Machine-learning estimates, not calculations

o-hafnia [Pca21, no. 29], complex formed by O-site F and O-site Si (FO–SiO) by ML-predicted HSE06 hybrid DFT → pairing energy ((F_O–Si_O)′ from F_O• + Si_O′′, positive means attraction) 0.72 eV